However they are worded, all statements below give machine-learned estimates of the named method's results, not calculations or measurements. Some random noise has been added.

The relaxed work of separation (cost per unit area of detaching the film, with the impurity on the more favourable face) that surrogate r2SCAN+rVV10 assigns to the Ni(111)/delafossite-type PtCoO2(01-12) interface with 1.3e15 atoms/cm² of H (remark: this method has passed no lab check, and failed one on pairs that react) is 1.3 J/m2.
What does surrogate r2SCAN+rVV10 give for the interfacial work of separation of W2C(111) (ζ-Fe2N structure) covered first with 1.4e15 Mg atoms per square centimetre and then with Tl(0001) (remark: this method has passed no lab check, and failed one on pairs that react)? 1.4 J/m².
Within the surrogate r2SCAN approximation, the relaxed work of separation for Au(001) on β-YF3-type YF3(111) with 1.7 Cl atoms per square nanometre trapped beneath the film (remark: not checked against measurements) takes the value about 0.19 J/m².
In surrogate r2SCAN+rVV10, the relaxed work of separation (impurity left on the energetically preferred surface) associated with Sn(100) bonded to Ti-ended 312 MAX-type Ti3SiC2(0001) with 1.2e15 atoms/cm² of O in between (remark: this method has passed no lab check, and failed one on pairs that react) is 0.6 J/m2.
